Surrogate-model predictions for known or invented materials

Zr2Pd3Cu (P4mm) was studied in ML-r2SCAN, where its intrinsic resistivity at 300 K equals 11.6 micro-ohm cm.
Within ML-r2SCAN, Sc2MgN (Pmmn) is found to have an intrinsic resistivity at 300 K of 35.5 micro-ohm cm.
LiMg2Zn3Pd8Pt (Cmm2) was studied in ML-r2SCAN, where its intrinsic resistivity at 300 K equals 6.4 micro-ohm cm.
BaAg3 (R-3m) was studied in ML-PBEsol, where its intrinsic resistivity at 300 K equals 19.6 micro-ohm cm.
Within ML-r2SCAN, Ir6Sn5B2 (P-62m) is found to have an intrinsic resistivity at 300 K of 20.7 micro-ohm cm.
AlIn2 (Fm-3m) was studied in ML-r2SCAN, where its intrinsic resistivity at 300 K equals 7.8 micro-ohm cm.
MnCo3 (Fm-3m) was studied in ML-PBEsol, where its intrinsic resistivity at 300 K equals 6.0 micro-ohm cm.
Within ML-r2SCAN, Sc2C (I41/amd) is found to have an intrinsic resistivity at 300 K of 47 micro-ohm cm.
Si5Sn9Ir14 (P-1) was studied in ML-r2SCAN, where its intrinsic resistivity at 300 K equals 49 micro-ohm cm.
Cu4B3N5 (P-6m2) was studied in ML-r2SCAN, where its intrinsic resistivity at 300 K equals 23.4 micro-ohm cm.
Ca15In4Ge12B6 (I422) was studied in ML-r2SCAN, where its intrinsic resistivity at 300 K equals 94 micro-ohm cm.
Within ML-r2SCAN, Hf6Al3VFe4 (Cm) is found to have an intrinsic resistivity at 300 K of 101 micro-ohm cm.